Estimates, from a fitted model

compound | ML-estimated bandgap [eV]
Rb0.99Au0.01Sb 0.79
Lu0.99Ce0.01PO4 8.74
Pb0.8Sr0.2ZrO3 3.67
Cs3Cu4In5Se17Sn3 1.39
K2GeO3 4.83
Tl0.0193Cu1.9107Zn0.98Si1.03Se4 2.22
Y0.84Sb1.16Te1.36Se1.64 0.56
Zn0.74Mn0.26O 2.95
ErScS3 2.15
Tl2TeBr5.88Cl0.12 2.07
MgTi2P1.29As0.71O10 3.37
Li3CeSb2 0.71
Cd0.08Pb0.92CO3 4.21
Ti4Se9Pb2F2 0.70
AlP0.3Sb0.7 1.67
LiInTi2O6 3.69
Cs4CuSb1.2In0.8Cl12 1.55
BaW0.85V0.15S6Se 1.61
SnSe1.75Te0.25 0.98
Sc2InTe2BrCl4 2.02
Mn3VO4F3 2.52
Ni2Pd(IO3)6 1.98
P0.21InSb0.79 0.25
RbTaSe2O7 4.50
Li2Tl6Al2Te12Se 0.69
Ba0.6Eu0.4Te (Fm-3m) 2.22
Bi1.19Sb0.81Te2S 0.30
Na2Al2SiS6 4.02
CdGaAsSe (R3m) 1.35
Cd0.95Mg0.05O 2.66
As0.01V0.99P2O7 2.59
Bi2Te1.61Se1.39 0.22